Surrogate-model predictions

Q: What does surrogate HSE06 give for C on Al's site next to Ge on Al's site in wurtzite AlN?
A: The binding energy at E_F = the conduction band's bottom is 1.2 eV.

Task: estimate the ML-HSE06 result for Nb replacing a Ga atom next to a Cr_i interstitial in β-Ga2O3 (remark: shallow levels aren't counted).
Answer: transition level above valence band (+3/+2) 2.25 eV

Q: What does ML-estimated HSE06 give for a H interstitial beside substitutional Ag on the Ga sublattice in CuAu-type InGaAs2 (an ordered alloy) (remark: shallow levels aren't counted)?
A: The (0/-1) level measured from the valence band maximum is 0.06 eV.

Task: estimate the ML-HSE06 result for Pd on Si's site next to interstitial Li in silicon.
Answer: binding energy (positive if they attract) (Pd_Si(-1) + Li_i(+1) + e⁻ → Pd_Si–Li_i(-1)) 0.9 eV

Q: What does estimated HSE06 give for Fe substituting for Zn with interstitial Cl as its nearest neighbour in zinc-blende ZnS [F-43m]?
A: The pair binding energy at total charge -1 is 0.42 eV.

Q: What does ML-estimated HSE06 give for the Ta_Hf-Cr_i complex in monoclinic HfO2 (remark: shallow levels aren't counted)?
A: The -1/-2 level, VBM-referenced is 5.39 eV.

Task: estimate the ML-estimated HSE06 result for the Ni_Al-Sn_Al complex in rhombohedral LaAlO3.
Answer: pair binding energy (Ni_Al(0) + Sn_Al(+1) → Ni_Al–Sn_Al(+1)) 0.09 eV

Task: estimate the ML-predicted r2SCAN result for Bi_Ta with a neighbouring V_Ta in Ta [Im-3m] (bcc).
Answer: kinetic barrier to long-range diffusion 1.13 eV

Task: estimate the ML-predicted HSE06 result for the 1NN complex of the Ga-on-P substitution with the O-on-P substitution in zinc-blende InP [F-43m].
Answer: association energy for Ga_P(+1) + O_P(+1) → Ga_P–O_P(+2) 0.19 eV

Task: estimate the ML-estimated HSE06 result for the Sr_Si-Si_i complex in α-quartz SiO2.
Answer: energy gain upon Sr_Si(-2) + Si_i(+1) → Sr_Si–Si_i(-1) 3.67 eV

Q: What does ML-HSE06 give for Ba on the Zr sublattice as a nearest neighbour of P on the O sublattice in monoclinic ZrO2?
A: The binding energy (Fermi level at the conduction band's bottom) is -0.21 eV.

Task: estimate the ML-estimated HSE06 result for the nearest-neighbour pair of an extra N atom between lattice sites and Ge on the Mg sublattice in rock-salt MgO.
Answer: equilibrium binding energy at the valence band's top -1.64 eV

Q: What does surrogate HSE06 give for tantalum replacing a germanium atom paired with interstitial iron in quartz-type GeO2?
A: The energy gain upon Ta_Ge(0) + Fe_i(0) → Ta_Ge–Fe_i(0) is 0.44 eV.

Q: What does ML-estimated HSE06 give for Si interstitial [0] in GaN [P63mc] (wurtzite)?
A: The migration energy is 1.16 eV.

Q: What does ML-estimated HSE06 give for one Co atom in an interstitial position adjacent to Te substituting for Si in 4H-SiC?
A: The reaction energy gain for Te_Si(0) + Co_i(-1) → Te_Si–Co_i(-1) is 0.79 eV.

Q: What does surrogate HSE06 give for the nearest-neighbour pair of a single Mg atom replacing Mo and F occupying one S site in molybdenite (MoS2) [P63/mmc] (remark: shallow levels aren't counted)?
A: The CBM-referenced depth of ε(0/-1) is 1.23 eV.

Task: estimate the ML-estimated HSE06 result for the nearest-neighbour configuration of As on the C sublattice and the Ba-on-C substitution in diamond.
Answer: pair binding energy at total charge -1 2.09 eV

Task: estimate the ML-HSE06 result for the Cd-on-La substitution with an extra Cr atom between lattice sites as its nearest neighbour in hexagonal La2O3.
Answer: energy gain upon Cd_La(+1) + Cr_i(+4) → Cd_La–Cr_i(+5) 1.3 eV

Task: estimate the ML-predicted HSE06 result for substitutional C on the Ga site paired with a single Ti atom replacing Ga at nearest-neighbour distance in zinc-blende GaAs.
Answer: stabilization energy of the pair in C_Ga(0) + Ti_Ga(0) → C_Ga–Ti_Ga(0) 0.36 eV

Task: estimate the estimated HSE06 result for Hf on Zn's site next to interstitial Zn in wurtzite ZnO [P63mc].
Answer: charge-conserving binding energy for Hf_Zn(+2) + Zn_i(+2) + 2 e⁻ → Hf_Zn–Zn_i(+2) -0.7 eV

Task: estimate the estimated HSE06 result for the Ti_Si-Mn_i pair in beta-Si3N4 [P63/m].
Answer: complex binding energy, Ti_Si(-1) + Mn_i(0) → Ti_Si–Mn_i(-1) 0.89 eV

Task: estimate the ML-estimated HSE06 result for Ni replacing a Ge atom beside a Ga_Si substitution in zinc-blende SiGe (an ordered alloy).
Answer: fixed-charge binding energy (q = -1) 0.3 eV

Q: What does surrogate HSE06 give for the first-neighbour pair formed by the Si_Hf substitutional defect and Ga at a site normally held by O in Hf0.5Zr0.5O2 in hafnia's polar orthorhombic form, with Hf and Zr in alternate (001) planes (remark: shallow levels aren't counted)?
A: The +1/0 level relative to the VBM is 3.26 eV.

Task: estimate the ML-estimated r2SCAN result for mobile interstitial Lu in charge state +3 in Si2N2O [Cmc21] (orthorhombic).
Answer: migration barrier 1.43 eV

Task: estimate the surrogate r2SCAN result for the +3 state of Nb_int in Al2O3 (corundum).
Answer: diffusion barrier 3.44 eV

Q: What does ML-predicted HSE06 give for the first-neighbour pair formed by Be substituting for Si and Sc occupying one Si site in ZrSiO4 [I41/amd] (remark: shallow levels aren't counted)?
A: The thermodynamic 0/-1 level above the valence band is 1.33 eV.

Task: estimate the ML-predicted HSE06 result for a F_i interstitial beside Si substituting for Ca in cubic CaF2.
Answer: binding energy (positive if they attract) (Si_Ca(-2) + F_i(-1) → Si_Ca–F_i(-3)) -0.37 eV

Q: What does ML-HSE06 give for Fe in place of one Ga atom next to Ta at an In site in InGaZnO4 [P2/m] (an ordered alloy) (remark: shallow levels aren't counted)?
A: The thermodynamic +2/+1 level above the valence band is 2.04 eV.

Q: What does ML-estimated HSE06 give for La in interstitial configuration [+1] in zinc-blende AlAs?
A: The migration enthalpy is 1.62 eV.

Task: estimate the ML-HSE06 result for a Na atom at an interstitial site beside Re substituting for Cu in Cu2O [Pn-3m].
Answer: binding energy associated with Re_Cu(+2) + Na_i(+1) → Re_Cu–Na_i(+3) -1.08 eV

Q: What does ML-estimated HSE06 give for a nearest-neighbor pair of Si at a B site and a Nb atom occupying a B site in cubic BN?
A: The binding energy of the -1 complex is 2.09 eV.

Q: What does ML-predicted HSE06 give for Sc on Si's site next to a vacancy of Hf in hafnon, HfSiO4 (remark: shallow levels aren't counted)?
A: The location of ε(0/-1) above the valence band edge is 1.48 eV.